Estimates, from a fitted model

Columns: ML-estimated band gap [eV]; ML-estimated bulk modulus [GPa]; ML-estimated thermal conductivity λ [W/(m K)]; ML-estimated volume per atom V₀ [Å³]; ML-estimated highest zone-centre phonon frequency [cm-1]
Bi$_{0.32}$Sb$_{1.68}$Se$_3$, 0.97, 34.6, 0.68, 27.2, 220
Bi$_3$Cu$_2$Cd$_3$Se$_6$Cl$_7$, 1.44, 36.7, 0.64, 25.4, 260
BaSiHgS$_4$, 3.36, 36.2, 0.68, 25.6, 560
Rb$_3$AlTe$_{2.92}$O$_{0.08}$, 2.65, 14.1, 0.53, 41.1, 350
CdB$_4$H$_{12}$S$_3$, 4.82, 13.2, 1.60, 11.71, 2800
CoH5N2Cl, 3.45, 27.1, 2.87, 10.18, 3200
Ga$_2$P$_3$HO$_{11}$, 6.53, 71, 3.57, 10.97, 1900
neodymium silver tin sulfide (Nd$_4$Ag$_8$Sn$_3$S$_{16}$), 1.56, 55, 0.51, 22.2, 340
LuVS4, 1.41, 54, 2.52, 21.6, 460
I$_4$O$_{12}$Ti, 3.40, 39.0, 1.34, 14.64, 850
NBr, 3.26, 7.5, 2.03, 28.0, 990
Pb$_3$Ba$_4$Cl$_2$O$_9$, 2.84, 45.4, 1.12, 20.6, 670
lead silver telluride (Pb$_{0.92}$Ag$_{0.08}$Te), 0.31, 39.0, 0.93, 32.8, 69
SnS$_{0.46}$Se$_{0.54}$, 0.96, 36.3, 1.13, 25.5, 250
Cu$_3$Bi$_6$S$_{10}$Al, 0.83, 49.4, 0.55, 22.9, 390
holmium indium bismuth sulfide (Ho$_4$InBiS$_9$), 1.78, 70, 0.69, 22.4, 360
Bi$_2$Te$_{2.8}$Se$_{0.2}$, 0.20, 36.0, 1.11, 33.4, 140
P2$_1$/c P$_2$S$_3$, 3.13, 14.3, 2.90, 23.0, 560
La2Fe2GeS8, 1.41, 57, 1.15, 21.7, 420
tin nickel oxide (Sn$_{0.9}$Ni$_{0.1}$O$_2$), 3.57, 211, 25.0, 11.61, 810
Fe0.05Mn0.95O, 3.65, 148, 5.8, 11.11, 370
RbCr0.06InTe2.94O8, 3.62, 34.0, 1.24, 17.17, 780
RbI0.92Pt0.08, 4.09, 11.6, 0.99, 48.1, 93
P2$_1$ Ba$_2$As$_{0.91}$Sb$_{1.09}$S$_5$, 1.95, 29.5, 0.69, 27.6, 400